Source of all values: a machine-learned model estimating the named method's output, not calculations or measurements. Some random noise has been added.

We report the ML-predicted r2SCAN+rVV10 relaxed separation work for an overlayer of Cd(0001) on B-terminated Mo₂B(001) with carbon at a coverage of 0.87 ML at the buried interface (remark: this method has passed no lab check, and failed one on pairs that react) as 0.93 J/m².
We consider Ru(0001) on MoO₂(010) with 8.7 nitrogen atoms per square nanometre where the two meet (remark: not checked against measurements), for which the ML-predicted DFT (r2SCAN) interfacial work of separation is about 0.63 J/m².
The ML-predicted DFT (r2SCAN) result for the separation energy per unit area (after relaxation, impurity kept on the side that minimizes the energy) of the RuAl(110)/VC(110) junction incorporating oxygen at 1/2 monolayer coverage (remark: not checked against measurements) is 2.00 J/m².
ML-predicted r2SCAN+rVV10 predicts the relaxed work of separation (cost per unit area of detaching the film, with the impurity on the more favourable face) for TaSi₂(11-21) coated with Pb(001), with 0.60 ML of fluorine at the boundary (remark: this method has passed no lab check, and failed one on pairs that react) to be 0.99 J/m².
Checked the ML-predicted r2SCAN+rVV10 interfacial work of separation for a film of Co(0001) on LaScO₃(100) with 2.9 atoms/nm² of oxygen at the interface (remark: this method failed a lab check: a work of adhesion's change between two substrates) and got 1.4 J/m².
Here the work of adhesion (energy per area to part the interface into relaxed surfaces, leaving the impurity where the energy is lower) for the Ir(111)/MoB₂(01-12) boundary decorated with 1.0e15 atoms/cm² of chlorine (remark: this method has passed no lab check, and failed one on pairs that react) is given by ML-predicted r2SCAN+rVV10 as 0.79 J/m².
For the TiAl(101)/TaB(111) interface with magnesium at 5.5 atoms per nm² (remark: not checked against measurements), we find the ML-predicted DFT (r2SCAN) relaxed work of separation to be 1.64 J/m².
Property: impurity-modified work of separation; system: the W(110)/polar orthorhombic hafnia-structured HfO₂(210) junction incorporating hydrogen at 9.6 atoms per nm² (remark: not checked against measurements); ML-predicted DFT (r2SCAN) value: about 0.70 J/m².
According to ML-predicted r2SCAN+rVV10, the relaxed work of separation for an overlayer of Pb(111) on B-terminated ZrB₂(0001) with boron at 2.6 atoms per nm² at the buried interface (remark: this method has passed no lab check, and failed one on pairs that react) equals 1.46 J/m².
For reference, the ML-predicted r2SCAN+rVV10 work of separation (relaxed separated slabs minus the joined interface, per unit area, with the impurity on its preferred side) for Nb(110) bonded to PtCoO₂(01-12) with 2.9e14 atoms/cm² of boron in between (remark: this method has passed no lab check, and failed one on pairs that react) is 3.8 J/m².
The ML-predicted r2SCAN+rVV10 number for the work of separation of the Au(111)/Ti-terminated Ti₂SC(0001) stack with carbon at an areal density of 8.1 nm^-2 between the layers (remark: this method has passed no lab check, and failed one on pairs that react) is 1.33 J/m².
In this work, the film-substrate work of separation (including relaxation, with the impurity remaining on the surface where it is more stable) for Ta(110) deposited over 6.8 atoms of oxygen per square nanometre on GaN(10-10) (remark: not checked against measurements) at the ML-predicted DFT (r2SCAN) level is about 1.5 J/m².
Checked the ML-predicted DFT (r2SCAN) work of separation for the CuAu(101)/C49-structured TiSi₂(010) junction incorporating titanium at a coverage of 0.55 ML (remark: not checked against measurements) and got 3.14 J/m².
Note on InTaO₄(-111) covered first with aluminum impurities at 9.8e14 cm⁻² and then with Pd(001) (remark: not checked against measurements): relaxed separation energy per unit area with ML-predicted DFT (r2SCAN) is 1.7 J/m².
The short answer is that the ML-predicted DFT (r2SCAN) interfacial work of separation for Cd(0001) in contact with polar orthorhombic hafnia-structured HfO₂(110) across an interface containing aluminum at 13.7 atoms per nm² (remark: not checked against measurements) is about 0.9 J/m².
